# Predictions of a model fitted to DFT for known or invented materials

1. Li6BN3 (space group #12): ML-r²SCAN predicted band gap 2.98 eV
2. V12RhSn3 (space group Pmmm), (121) surface: ML-r²SCAN surface energy 2.21 J/m²
3. barium platinum fluoride (Ba2PtF6) (space group #64), neutral barium-site vacancy (V_Ba), Ba-rich: ML-r²SCAN formation energy 9.74 eV
4. lanthanum selenide (La10Se19) (space group #86), arsenic on the selenium site (As_Se): ML-HSE (remark: further charges may be stable) transition level above valence band (+1/0) 0.11 eV
5. Ni3Sb2Te2 (space group #8): ML-GGA-PBEsol shear modulus 42.8 GPa
6. Zr2Ga on ZnO(000-1): ML-r2SCAN with HSE06 band edges (remark: this method failed a lab check) electron barrier -0.01 eV
7. Pb2(SO4)F2 (space group #15), hydrogen on the oxygen site (H_O): ML-HSE (remark: further charges may be stable) transition level above valence band (+1/0) 2.86 eV
8. PbBi2S4 bilayer: ML-r2SCAN+rVV10 (remark: this method failed a lab check) work of separation 0.280 J/m²
9. orthorhombic BiVO4(010)/chalcopyrite AgAlTe2(110): ML-r2SCAN+rVV10 with HSE06 band edges valence offset (film less substrate) -2.89 eV
10. palladium titanium oxide (PdTiO3) (space group #99), titanium on the palladium site (Ti_Pd): ML-DD-RSH-CAM (remark: further charges may be stable) transition level above valence band (+1/0) 2.18 eV
11. BaCaS2 (space group P-3m1), S vacancy, in the growth that favours it most: ML-r2SCAN with HSE06 band edges (remark: further charges may be stable) formation energy with Fermi level in mid gap -0.99 eV
12. (V2H5)(H2PO4) (space group #7): ML-r2SCAN+rVV10 mean electron effective mass 6.9 electron masses
13. amorphous Si91Li9 oxide: ML-r²SCAN (remark: a learned potential made the glass) static dielectric constant 4.21
14. a-Si0.66Sr0.26Ti0.08O1.74: an ML model of a learned potential density 2.94 g/cm³
15. Ta-Ga compound Ta7Ga (space group #200): ML-GGA-PBEsol bulk modulus 200 GPa
16. BaxPb1−xHfO3 (x = 0.5)/KxAg1−xTaO3 (x = 0.5) heterostructure grown on SrTiO3(001): an ML model of a dielectric-dependent hybrid + SOC (remark: this method failed a lab check) electron barrier from the first layer into the second -0.78 eV
17. W-Os-Ir compound W5Os4Ir15 (space group #12), (001) surface plane: ML-RPBE adsorption energy of N by RPBE -0.47 eV
18. Al3B12RuRh2 (space group #139): ML-r²SCAN bulk modulus 229 GPa
19. a-Sb0.67Te0.25P0.08: ML-r2SCAN with HSE06's shift (remark: a learned potential made the glass; this method failed a lab check) predicted Tauc gap 0.27 eV
20. HfTe3 bilayer: ML-r2SCAN+rVV10 (remark: this method failed a lab check) work of separation 0.381 J/m²
21. CoRh4GeIn2 (space group P4/mmm): ML-r²SCAN bulk modulus 193 GPa
22. francium potassium thallium iodide (FrK2TlI4) (space group #10): ML-HSE predicted band gap 4.18 eV
23. Sc-Ta-Ti compound ScTa14Ti (space group #229), tantalum vacancy (V_Ta) diffusion, path: the easiest: ML-r2SCAN on a learned potential's paths migration barrier 0.90 eV
24. TiNF (space group P21/c): ML-r2SCAN, quasi-harmonic to first order mean linear thermal expansion at 300 K by r2SCAN 10.6 10⁻⁶/K
25. In0.6875Ga0.3125As0.5625P0.4375/InxAl1−xP (x = 0.875) heterostructure grown on InP(001): ML-HSE06 + SOC (remark: this method failed a lab check) hole barrier from the first layer into the second 0.32 eV
26. ZnxCd1−xSe (x = 0.4375)/Hg0.3125Cd0.6875S0.875Se0.125 heterostructure grown on InP(001): ML-HSE06 + SOC (remark: this method failed a lab check) electron barrier from the first layer into the second -0.56 eV
27. LiAgGeF6 (space group P-31c): ML-r²SCAN hole mass 6.5 m_e
28. orthorhombic SrSn(010)/tetragonal BaWO4(001): ML-r2SCAN+rVV10 with HSE06 band edges (remark: this method failed a lab check) electron barrier 0.62 eV
29. InAs/InAs1−xPx (x = 0.9375) heterostructure grown on GaSb(001): ML-HSE06 + SOC (remark: this method failed a lab check) electron barrier from the first layer into the second 0.44 eV
30. In0.0625Al0.5625Ga0.375N/Al0.375Ga0.625N on GaN(0001): ML-HSE06 + SOC (remark: this method failed a lab check) hole barrier from the first layer into the second -0.06 eV
31. Cr6In2Te13O39 (space group #146): ML-r2SCANh static dielectric constant 13.3
32. 1L-WS2 on a Sb(01-12) electrode: ML-r2SCAN+rVV10 with HSE06 band edges (remark: this method failed a lab check) electron barrier 0.52 eV